# Machine-learning estimates for known or invented materials

Crystal	Space group	System	Method	Result
Mg30In20Co3Ni3 intermetallic	P-3m1	-	ML-r²SCAN	formation energy -0.11 eV per atom
ScAu6Zn8	R-3	(10-17) surface	ML-r²SCAN	surface energy 0.99 J/m²